Approximate values from a learned model for real and hypothetical materials (not first-principles results):

Pd3P on AlGaN2(000-1) by ML-r2SCAN with HSE06 band edges (remark: this method failed a lab check) → φBn 2.58 eV
Sc2HgS4 [Fd-3m] by ML-r2SCAN+rVV10 (remark: without LO-TO splitting) → ω_max(Γ) 377 cm-1